Estimates, from a fitted model

Columns: ML-estimated static permittivity; ML-estimated shear modulus [GPa]
CdBr 13 9
LaDyO3 (Pnma) 28 71
VIn$_{0.9}$Sb$_{0.1}$O$_4$ 10 39
Sr2Ta4Ni3O15 31 80
Pb$_3$(SeO$_3$)$_3$H$_2$O (P$\bar{1}$) 18 16
BaBrO2N 6.8 12
MgZrO$_3$ 17 90
YTeTaO$_6$ 21 49
LuF$_{2.7}$Cl$_{0.3}$ (Pnma) 10 44
TaTiCoO$_6$ 29 100
Li$_3$Y$_2$TaO$_7$ 18 69
H2PbCl2O 18 10
CsCl$_{0.9}$O$_{0.1}$ 6.6 7.0
SrVO$_2$N 18 45
BaTiGe3O9 12 47
NaZnGaO$_3$ 8 34
Te0.05Se0.95 13 10
Li$_2$CdH$_4$(SO$_5$)$_2$ 7.1 20
Pt$_3$SnO$_8$ 12 100
Y4Ho2CuO10 15 68
Sr2YbNbS6 25 30
Nd$_6$O$_4$ClN$_3$ (Pnma) 22 48
Li$_2$Y$_2$Si$_3$H$_4$O$_{12}$ (Fdd2) 7.9 44
CeZrSbO$_6$ 19 62
Ba$_5$Sr$_2$NiO$_8$ 21 38
CaTi$_4$Cu$_3$S$_{12}$ 43 37
TbTaGeO$_6$ 20 76
Nd$_3$Nb$_7$Co$_2$O$_{24}$ 31 64
Sr$_2$CuGe$_2$O$_7$ (P$\bar{4}$2$_1$m) 9 37
CeTiS4 26 30
CsTaO$_3$ 130 40
Tl2Cu3S6O18 8 18